Estimates for ideal, clean interfaces

[estimated r2SCAN+rVV10] Fe(110)/tetragonal MoO2(100) stack: ideal work of separation (W_sep) = 2.28 J/m^2
[estimated r2SCAN+rVV10] LuVO4(110)/MgGeP2(100) stack: ideal work of separation (W_sep) = 0.89 J/m^2
[estimated r2SCAN+rVV10] Pm-3m SrMg(110) on P42/mnm MnO2(110) (remark: this method failed a lab check: work of separation): ideal work of separation (W_sep) = 3.11 J/m^2
[estimated r2SCAN+rVV10] LaZn(110)/NiMnSb(110) stack: ideal work of separation (W_sep) = 2.23 J/m^2
[estimated r2SCAN+rVV10] I41/a AgTcO4(112) on Fm-3m MgO(100): ideal work of separation (W_sep) = 0.57 J/m^2
[estimated r2SCAN+rVV10] P63/mmc Ru(0001) on R-3 CaSnO3(0001) (remark: this method failed a lab check: work of separation): ideal work of separation (W_sep) = 0.81 J/m^2
[estimated r2SCAN+rVV10] P-6m2 ZrTe(10-10) on R-3 BiI3(0001) (remark: this method failed a lab check: work of separation): ideal work of separation (W_sep) = 0.26 J/m^2
[estimated r2SCAN+rVV10] NbB(010)/Co2FeAl(110) stack: ideal work of separation (W_sep) = 4.23 J/m^2
[estimated r2SCAN+rVV10] Fm-3m SrCl2(111) on Pnnm FeP2(010): ideal work of separation (W_sep) = 0.29 J/m^2
[estimated r2SCAN+rVV10] Ti3SiC2(0001)/Pd4Se(001) stack: ideal work of separation (W_sep) = 5.09 J/m^2
[estimated r2SCAN+rVV10] Ca(110)/ScGe2(021) stack: ideal work of separation (W_sep) = 2.11 J/m^2
[estimated r2SCAN+rVV10] P63/mmc Mg(10-10) on P4/nmm BiOI(001) (remark: this method failed a lab check: work of separation): ideal work of separation (W_sep) = 0.32 J/m^2